amorphous Si50Te24S26
functional: ML-r²SCAN+rVV10
remark: a learned potential made the glass
Young's modulus: 31.4 GPa

tetragonal BiPdInO6 (P42nm, no. 102)
functional: ML-r2SCAN
mean electron effective mass: 0.35 electron masses

amorphous Lu56Zr44
functional: ML-r2SCAN
remark: a learned potential made the glass
formation energy: 0.08 eV/atom

tetragonal indium(II) iodide (InI2) (I4/mmm, no. 139), (116) surface
functional: ML-r²SCAN+rVV10
surface energy: 0.17 J/m²

orthorhombic CsSi3BP4 (Pbcm, no. 57)
functional: ML-r2SCAN
hole mass: 1.16 m_e

rhombohedral lutetium(III) hydroxide (Lu(OH)3) (R-3, no. 148), (01-12) surface
functional: ML-r2SCAN
ionization potential: 5.79 eV

Ti5TaC3 (C2/m)
functional: ML-r2SCAN
plasma frequency: 3.32 eV

hexagonal TiMg3Te3 (P63/mmc, no. 194)
functional: ML-r2SCAN
bulk modulus: 43.2 GPa